At the ML model of the study of adsorption in HSE06 (starting from r2SCAN's structures) level, the (101) facet of La2CuGeN in P21/m, #11 shows a ΔE_ads(CO) at the HSE06 level of -1.54 eV.

According to ML-DFT-r2SCAN, the (210) facet of CaFeC (calcium iron carbide) in P42/nnm, #134 has a r²SCAN ΔE_ads(N) of -1.57 eV.

According to ML-RPBE, the (100) facet of intermetallic K2BaAu4 in Immm, #71 has a RPBE adsorption energy of Cl of -1.72 eV.

According to an ML model of the study of adsorption in HSE06 (starting from r2SCAN's structures), the (10-10) facet of FeNi5Ge3 (iron nickel germanide) in P63/mcm, #193 has a ΔE_ads(CO) at the HSE06 level of -1.45 eV.